Estimated by a model fitted to DFT

At the estimated r2SCAN+rVV10 level, a ZrH$_{2}$(101)/MgGeP$_{2}$(100) stack (remark: this method failed a lab check: work of separation) shows a work of separation of 1.9 J m⁻².
At the estimated r2SCAN+rVV10 level, Re(0001)/andalusite-structured Al$_{2}$SiO$_{5}$(101) (remark: this method failed a lab check: a work of adhesion's change between two substrates) shows a work of separation of 1.05 J m⁻².
At the estimated r2SCAN+rVV10 level, a BiFeO$_{3}$(11$\bar{2}$0)/Li$_{3}$Sb(110) stack shows a work of separation of 1.76 J m⁻².
According to estimated r2SCAN+rVV10, a PdTe(10$\bar{1}$0)/TmAu(100) stack has a work of separation of 2.73 J m⁻².
At the estimated r2SCAN+rVV10 level, a BaPd(010)/Ni(110) stack shows a work of separation of 2.04 J m⁻².
At the estimated r2SCAN+rVV10 level, Im-3m Cr(110) on P4/mbm V3B2(100) shows a work of separation of 5.04 J m⁻².
According to estimated r2SCAN+rVV10, K(110)/fluorite-structured SrF$_{2}$(111) (remark: this method failed a lab check: a work of adhesion's change between two substrates) has a work of separation of 0.28 J m⁻².
According to estimated r2SCAN+rVV10, a Pt(110)/GdScO$_{3}$(100) stack (remark: this method failed a lab check: work of separation) has a work of separation of 2.22 J m⁻².
At the estimated r2SCAN+rVV10 level, an IrO$_{2}$(110)/Mo$_{3}$Si(100) stack shows a work of separation of 3.43 J m⁻².
According to estimated r2SCAN+rVV10, a LiAlSi(100)/ThCl$_{4}$(001) stack has a work of separation of 0.73 J m⁻².
At the estimated r2SCAN+rVV10 level, Pm-3m TiRu(110) on R-3m CuGaO2(01-12) (remark: this method failed a lab check: work of separation) shows a work of separation of 2.23 J m⁻².
According to estimated r2SCAN+rVV10, Fm-3m HfB12(111) on P3121 BeF2(10-10) (remark: this method failed a lab check: work of separation) has a work of separation of 1.23 J m⁻².
According to estimated r2SCAN+rVV10, P63/m Nb3Te4(10-10) on R-3c TeO3(01-12) (remark: this method failed a lab check: work of separation) has a work of separation of 3.38 J m⁻².
At the estimated r2SCAN+rVV10 level, a LaRh(010)/NaInSe$_{2}$(10$\bar{1}$4) stack (remark: this method failed a lab check: work of separation) shows a work of separation of 1.32 J m⁻².
At the estimated r2SCAN+rVV10 level, P63/mmc Re(10-11) on I4/mcm Hf2Ge(101) shows a work of separation of 4.99 J m⁻².
According to estimated r2SCAN+rVV10, a TiN(100)/VTc(100) stack has a work of separation of 5.38 J m⁻².
At the estimated r2SCAN+rVV10 level, Pbcn Mo2C(010) on R3m NiS(02-21) shows a work of separation of 3.18 J m⁻².
At the estimated r2SCAN+rVV10 level, a LuS(100)/PdCoO$_{2}$(0001) stack shows a work of separation of 4.93 J m⁻².
At the estimated r2SCAN+rVV10 level, Fd-3m C(110) on Pbca HfO2(010) shows a work of separation of 2.47 J m⁻².
At the estimated r2SCAN+rVV10 level, a TiSi(110)/Ti$_{2}$GaN(0001) stack shows a work of separation of 3.94 J m⁻².
According to estimated r2SCAN+rVV10, P4/nmm ZrSiSe(001) on I-42d SiO2(001) (remark: this method failed a lab check: work of separation) has a work of separation of 0.86 J m⁻².
According to estimated r2SCAN+rVV10, an YGe$_{3}$(010)/NbAu$_{2}$(10$\bar{1}$0) stack has a work of separation of 4.12 J m⁻².
At the estimated r2SCAN+rVV10 level, a Hf$_{2}$Te(001)/KErS$_{2}$(10$\bar{1}$1) stack (remark: this method failed a lab check: work of separation) shows a work of separation of 0.79 J m⁻².
At the estimated r2SCAN+rVV10 level, R-3m PtTe(0001) on P63/mcm Zr5Al3C(10-11) shows a work of separation of 1.84 J m⁻².
According to estimated r2SCAN+rVV10, a CuGaO$_{2}$(01$\bar{1}$2)/ZnGa$_{2}$Te$_{4}$(100) stack has a work of separation of 0.32 J m⁻².
At the estimated r2SCAN+rVV10 level, a TaAs(101)/Mo$_{2}$C(010) stack shows a work of separation of 3.81 J m⁻².
At the estimated r2SCAN+rVV10 level, a Nb$_{3}$Si$_{2}$(100)/ScSi(010) stack shows a work of separation of 3.04 J m⁻².
According to estimated r2SCAN+rVV10, a Cu$_{3}$Sn(001)/SrBi$_{2}$Ta$_{2}$O$_{9}$(100) stack (remark: this method failed a lab check: work of separation) has a work of separation of 0.82 J m⁻².
According to estimated r2SCAN+rVV10, a WP$_{2}$(021)/ZnSb(100) stack (remark: this method failed a lab check: work of separation) has a work of separation of 0.92 J m⁻².
At the estimated r2SCAN+rVV10 level, a VRh$_{3}$(110)/Sr(10$\bar{1}$0) stack shows a work of separation of 2.87 J m⁻².
According to estimated r2SCAN+rVV10, a Sm(0001)/Cs$_{2}$SnCl$_{6}$(100) stack (remark: this method failed a lab check: work of separation) has a work of separation of 0.42 J m⁻².
At the estimated r2SCAN+rVV10 level, an AgCl(100)/KBrO$_{3}$(11$\bar{2}$0) stack shows a work of separation of 0.44 J m⁻².